Estimates, from a fitted model

# ML-estimated band gap [eV]; ML-estimated volume per atom [Å³/atom]; ML-estimated enthalpy of formation ΔH_f [eV atom⁻¹]; ML-estimated bulk modulus [GPa]; ML-estimated melting point [K]
Ba3GaS4F is 3.61 25.2 -2.34 48.6 1600
RbSbSe2O7 is 4.29 16.08 -1.37 29.9 990
Sr3MgO4 is 5.39 15.21 -3.04 102 2300
Cd2P3Cl0.96Cu0.04 is 1.90 22.2 -0.45 52 1000
SnSr2S3H2 is 2.24 21.5 -1.20 30.1 990
MoS1.61Se0.39 is 1.83 18.15 -0.96 54 1500
P42/mnm Mn0.06Zn0.94F2 is 7.62 11.68 -2.68 105 1200
CuScRhO4 is 1.59 10.96 -1.97 159 1700